For Ca(MnSb3)4: ML-estimated incompressibility ≈ 55 gigapascals
For Na8PdO6: ML-estimated incompressibility ≈ 63 gigapascals